Learned estimates of DFT results for possibly hypothetical materials:

When PtCoRh2O5 (space group P-6m2, hexagonal) is calculated with ML-HSE06, the estimated bandgap energy is 0.00 eV. We ran an ML model of an optimally tuned hybrid with spin-orbit coupling on CuAg2Te2Pd7F28 (space group C2, monoclinic) and found that its estimated bandgap energy is 2.75 eV. We ran ML-HSE06 on V2N (space group P-3m1, trigonal) and found that its estimated bandgap energy is 0.00 eV. We ran ML-HSE06 on La8AsSe3S4 (space group Cmcm) and found that its estimated bandgap energy is 0.00 eV. We ran ML-HSE06 on Au2O3 (space group Fddd, orthorhombic) and found that its estimated bandgap energy is 2.49 eV. When Ag2TiMgS4 (space group I-4, tetragonal) is calculated with ML-evGW0, the estimated bandgap energy is 2.65 eV. We ran ML-HSE06 on NaLi2Np2I3Br8 (space group C2) and found that its estimated bandgap energy is 2.58 eV. When Zr(BH4)2F2 (space group P21/c, monoclinic) is calculated with ML-HSE06, the estimated bandgap energy is 5.58 eV.